CuMg2GaS4 (I-42m), F on S's site | ML-HSE06 (remark: further charges may be stable) | transition level above valence band (+1/0): 1.88 eV
ordered Ba$_{0.5}$Sr$_{0.25}$Ca$_{0.25}$Se (P2/m), at 300 K | ML-r2SCAN+rVV10 | isotopically pure lattice thermal conductivity: 4.7 W/(m K)
Al(001) on LiNbO$_{3}$(11$\bar{2}$0) | ML-r2SCAN+rVV10 with HSE06 band edges | electron barrier: 0.53 eV
ZnNi$_{2}$NbO$_{6}$ (P321) | ML-r2SCAN+U | bulk modulus: 184 GPa
RhGa on β-Ga2O3(100) | ML-r2SCAN with HSE06 band edges (remark: this method failed a lab check) | electron barrier: 0.52 eV
amorphous aluminum magnesium silicon barium oxynitride (Al$_{0.38}$Mg$_{0.26}$Si$_{0.19}$Ba$_{0.17}$O$_{1.073}$N$_{0.204}$) | ML-r²SCAN (remark: a learned potential made the glass) | static dielectric constant: 9.8
CsHoHgTe$_{3}$ (Cmcm) | ML-HSE06 (remark: 4f levels left out) | predicted band gap: 1.68 eV
Cu$_{0.73}$Zr$_{0.27}$ metallic glass | ML-r²SCAN (remark: a learned potential made the glass; the modulus is about 15% above a fully relaxed glass's) | Young's modulus: 91 GPa
La$_{2}$O$_{2}$(O$_{2}$) (C2/m) | ML-r²SCAN | shear modulus: 49 GPa
tetragonal HgCdTe$_{2}$(001) [zincblende (100)]/cubic CoSi(100) | ML-r2SCAN+rVV10 (remark: this method failed a lab check) | work of separation: 1.13 J/m²
Cr$_{2}$TaSi (P6$_{3}$/mmc), one tantalum and one chromium atom with their lattice sites swapped, charge: 0 | ML-r²SCAN | energy to exchange two nearby atoms: 1.09 eV
MgV$_{2}$O$_{2}$(BO$_{3}$) (Pbam) | ML-r2SCAN+U | hole mass: 7.7 m_e
C40 TaGe$_{2}$(0001)/monoclinic YNbO$_{4}$(010) | ML-r2SCAN+rVV10 (remark: this method failed a lab check) | work of separation: 1.04 J/m²
monoclinic As$_{2}$Te$_{3}$(001) grown on rhombohedral Ga$_{2}$O$_{3}$(0001) | ML-r2SCAN+rVV10 with HSE06 band edges | valence offset (film less substrate): 2.38 eV
P63/mmc WSe2(0001) on I4/mcm Fe2B(001) | ML-r2SCAN+rVV10 (remark: this method failed a lab check) | work of separation: 0.99 J/m²
MgScCuO$_{2}$F$_{3}$ (Cc) | ML-r²SCAN (remark: without LO-TO splitting) | highest zone-center phonon: 662 cm-1
Li2Mn3(BO3)3 (P1) | ML-r2SCAN+U | shear modulus: 35.6 GPa
BS (0001) surface (R$\bar{3}$m) | an ML model of the study of adsorption in HSE06+D4 (starting from r2SCAN+rVV10's structures) | adsorption energy of CO by HSE06+D4: -0.07 eV
Mn$_{3}$Sn–a-SiO$_{2}$ interface | ML-r²SCAN (remark: a learned potential made the glass) | unrelaxed work of separation: 0.14 J/m²
RbAcO2 (P63/mmc), (10-10) surface | ML-r²SCAN | ionization potential: 3.03 eV
Ta$_{3}$Zn–a-SiO$_{2}$ interface | ML-r²SCAN (remark: a learned potential made the glass; this method failed a lab check) | effective work function: 4.03 eV
1L-GaTe on a Ta(110) electrode | ML-r2SCAN+rVV10 | unrelaxed work of separation: 1.58 J/m²
Pd3Te4 (R-3m), Pd and Te on each other's sites, charge: 0 | ML-r2SCAN+rVV10 | energy to exchange two nearby atoms: 2.00 eV
Ti$_{2}$NbSi (130) surface (P4$_{2}$/n) | ML-r²SCAN | surface energy: 2.27 J/m2